compound & space group & system & functional & remark & result \\
\hline
TaV3O10 & P4 & vacancy on the oxygen sublattice, in the growth that favours it most & ML-r²SCAN with HSE06 band edges & further charges may be stable & formation energy with the Fermi level at midgap -1.14 eV \\
Pt2VSe4 & C2/m & - & ML-DFT (r2SCAN) & - & plasma frequency 1.93 eV \\
C10H12Br4CuN2 & C2/c & - & ML-r²SCAN+rVV10 & - & shear modulus 5.9 GPa \\
Ca3Sb2 & P-3m1 & (0001) surface & ML-DFT (r2SCAN) & - & ionization potential 3.25 eV \\